Estimated by a model fitted to DFT

crystal & symmetry & system & theory & remark & result \\
\hline
ferroelectric orthorhombic hafnia & - & beryllium at an interstitial site paired with a zirconium-on-hafnium substitution & ML-estimated HSE06 & shallow levels aren't counted & transition level below conduction band (0/-2) 0.67 eV \\
ceria (cerium dioxide) & - & zirconium-on-cerium substitution paired with a barium-on-cerium substitution & ML-estimated HSE06 & shallow levels aren't counted & transition level below conduction band (0/-1) 2.4 eV \\
quartz (silica) & P3_221 & sodium at an interstitial site paired with a barium-on-silicon substitution & ML-predicted HSE06 & shallow levels aren't counted & transition level below conduction band (0/-1) 5.34 eV \\
C-type yttria & - & oxygen vacancy defect paired with a gallium-on-yttrium substitution & ML-estimated HSE06 & shallow levels aren't counted & transition level below conduction band (-1/-2) 0.56 eV \\
rhombohedral LAO & - & zirconium-on-aluminum substitution paired with a sodium-on-lanthanum substitution & ML-estimated HSE06 & shallow levels aren't counted & transition level below conduction band (+1/0) 5.06 eV \\
rutile SnO2 & P42/mnm & Y on Sn's site next to interstitial Co & estimated HSE06 & shallow levels aren't counted & transition level below conduction band (+1/0) 0.3 eV \\
sapphire (aluminum oxide) & - & selenium-on-oxygen substitution paired with a nitrogen-on-oxygen substitution & ML-predicted HSE06 & shallow levels aren't counted & transition level below conduction band (+2/+1) 6.53 eV \\
IGZO & P2/m & zinc–gallium divacancy, an ordered alloy & surrogate HSE06 & shallow levels aren't counted & transition level below conduction band (-1/-2) 1.43 eV \\
zinc-blende GaP & F-43m & As on Ga's site next to interstitial P & estimated HSE06 & shallow levels aren't counted & transition level below conduction band (+1/0) 1.04 eV \\
w-aluminum nitride & - & sodium at an interstitial site paired with a potassium-on-aluminum substitution & ML-HSE06 & shallow levels aren't counted & transition level below conduction band (+2/+1) 5.4 eV \\
wurtzite gallium nitride & P6_3mc & tin-on-gallium substitution paired with a lithium-on-gallium substitution & ML-HSE06 & shallow levels aren't counted & transition level below conduction band (+1/0) 2.98 eV \\
CuAu-type In0.5Ga0.5As & - & hydrogen at an interstitial site paired with a tungsten-on-indium substitution, an ordered alloy & estimated HSE06 & shallow levels aren't counted & transition level below conduction band (+1/0) 0.08 eV \\